At the ML-DD-RSH-CAM with spin-orbit coupling level, monoclinic TeBr4 (P21/c) shows a predicted bandgap of 3.36 eV.
According to ML-HSE06, orthorhombic Zn2BeN2 (Pbcn) has a predicted bandgap of 2.00 eV.
According to ML-HSE06, Ba2Al2S5 (P21/m) has a predicted bandgap of 3.87 eV.
According to ML-HSE06, trigonal Er5C2Br9 (P31m) (remark: 4f levels left out) has a predicted bandgap of 2.12 eV.
According to ML-HSE06, tetragonal In4Bi2S9 (P4/mmm) has a predicted bandgap of 1.91 eV.
At the ML-HSE06 level, tetragonal Hf2La2O5S2 (I4/mmm) shows a predicted bandgap of 3.50 eV.
At the ML-HSE06 level, triclinic C24H20N2O10Pb2 (P-1) shows a predicted bandgap of 3.96 eV.
At the ML-HSE06 level, Ba3Hf2TaNbS12 (R3m) shows a predicted bandgap of 0.89 eV.
At the ML-HSE06 level, BaSnAs2 (I4/mcm) shows a predicted bandgap of 0.17 eV.
According to ML-evGW0, GeYO2(O2) (P4/n) has a predicted bandgap of 6.25 eV.
At the ML-HSE06 level, monoclinic NH6Mg3GaSi3O12 (P21) shows a predicted bandgap of 6.11 eV.
According to ML-HSE06+D3, CsTbCdTe3 (Cmcm) (remark: 4f levels left out) has a predicted bandgap of 2.16 eV.
According to ML-HSE06, monoclinic ZnNaKAs2O7 (P21/c) has a predicted bandgap of 5.10 eV.
At the ML-HSE06 level, monoclinic Zr2Sc3S8 (C2/m) shows a predicted bandgap of 0.00 eV.
According to ML-HSE06, orthorhombic Ag2GeCl6 (Pnnm) has a predicted bandgap of 2.78 eV.
At the ML-HSE06 level, monoclinic Nb5H6N2OS (P21/c) shows a predicted bandgap of 0.00 eV.
At the ML-HSE06 level, monoclinic Gd3NTe3 (P21/c) shows a predicted bandgap of 1.75 eV.
At the ML-HSE06 level, monoclinic S34H35Br3O2 (C2/c) shows a predicted bandgap of 3.39 eV.
According to ML-HSE06, Rb4PdSiSe6 (P1) has a predicted bandgap of 1.70 eV.
According to ML-HSE06, monoclinic AgReBa3O8 (C2/m) has a predicted bandgap of 1.52 eV.
According to ML-HSE06, RbTlS2 (R-3m) has a predicted bandgap of 1.65 eV.
According to ML-HSE06, K2CdSnO4 (P21) has a predicted bandgap of 3.22 eV.
At the ML-HSE06 level, tetragonal Ir2SnGaTiCa (P4/nmm) shows a predicted bandgap of 0.00 eV.
According to ML-HSE06, Sc9NbTe3PSe13 (P1) has a predicted bandgap of 0.85 eV.